Estimates, from a fitted model

Each compound, then its ML-estimated band gap [eV]
Na2Al2SiS6: 4.02
RbLiSiBi$_{2}$S$_{6}$: 1.82
SbCl: 1.53
Li2Ge0.97Sn0.03PbSe4: 1.67
Rb$_{0.32}$Na$_{0.68}$HgI$_{3}$: 2.52
Ga$_{4}$NdNaO$_{8}$: 4.44
Ba2Sm6O11: 4.64
Zr$_{2}$Ca$_{3}$O$_{7}$: 5.49
Mo$_{3}$Na$_{2}$Ba$_{5}$O$_{15}$: 2.99
NaAl3S5: 4.03
KBa$_{0.5}$Ca$_{0.5}$B$_{5}$O$_{9}$: 4.54
La4Ti3S6O6: 1.69
YCsTe$_{2}$O$_{6}$: 3.64
Cs2Cd3S4: 3.18
KErSe$_{0.3}$S$_{1.7}$: 3.64
LuCu3AgTe4: 0.49